Surrogate-model predictions

We ran ML-predicted r²SCAN+rVV10 on the Li2ZrF6(10-10) (P-31m)/BeF2(10-10) (P3_121) interface and found that its work of separation is 0.93 J/m².
When the SnTe(111) (Fm-3m)/BP(110) (F-43m) interface is calculated with ML-predicted r²SCAN+rVV10, the work of separation is 0.86 J/m².
When the Hf2Ge(112) (I4/mcm)/ZrMo2(111) (Fd-3m) interface is calculated with ML-predicted r²SCAN+rVV10, the work of separation is 5.35 J/m².
When P-6m2 WC(10-10) on Cmcm ScGe2(021) is calculated with ML-predicted r²SCAN+rVV10, the work of separation is 2.68 J/m².
When the TaP(001) (I4_1md)/Co(111) (Fm-3m) interface is calculated with ML-predicted r²SCAN+rVV10, the work of separation is 4.46 J/m².
We ran ML-predicted r²SCAN+rVV10 on the Tc(0001) (P6_3/mmc)/AgGaTe2(110) (I-42d) interface (remark: this method failed a lab check: work of separation) and found that its work of separation is 2.05 J/m².
When the HfGe2(010) (Cmcm)/ZrSi2(001) (Cmcm) interface is calculated with ML-predicted r²SCAN+rVV10, the work of separation is 2.61 J/m².
When the V3B4(110) (Immm)/NbIr(110) (P4/mmm) interface is calculated with ML-predicted r²SCAN+rVV10, the work of separation is 4.99 J/m².